Machine-learning estimates, not calculations

monoclinic HfO2 (P2_1/c), Cu_i-Na_i complex
functional: ML-estimated DFT-HSE06
association energy (energy cost of separating the pair) for (Cu_i-Na_i)^- from Cu_i^- + Na_i^0: 0.48 eV

AlN, Na_Al-O_N complex
functional: estimated DFT-HSE06
association energy (energy cost of separating the pair) for (Na_Al-O_N)^- from Na_Al^2- + O_N^+: 2.22 eV

HfSiO4 (I4_1/amd), Te_O-Zn_Hf complex
functional: estimated DFT-HSE06
association energy (energy cost of separating the pair) for neutral defects: 4.51 eV

C (Fd-3m), Mg_C-Ni_i complex
functional: estimated DFT-HSE06
association energy (energy cost of separating the pair) for (Mg_C-Ni_i)^2- from Mg_C^2- + Ni_i^0: 1.58 eV

alpha-Al2O3, F_O-Ta_Al complex
functional: ML-estimated DFT-HSE06
association energy (energy cost of separating the pair) for (F_O-Ta_Al)^0 from F_O^+ + Ta_Al^-: 1.11 eV

wurtzite ZnO (P63mc), interstitial Cl next to interstitial Na
functional: surrogate DFT-HSE06
association energy (energy cost of separating the pair) for (Cl_i-Na_i)^2+ from Cl_i^+ + Na_i^+: -0.25 eV

4H-SiC, C_i-Cr_i complex
functional: ML-predicted DFT-HSE06
association energy (energy cost of separating the pair) for (C_i-Cr_i)^- from C_i^- + Cr_i^0: 2.86 eV

GaN, Li_i-Mn_i complex
functional: ML-predicted DFT-HSE06
association energy (energy cost of separating the pair) for (Li_i-Mn_i)^+ from Li_i^+ + Mn_i^0: 0.27 eV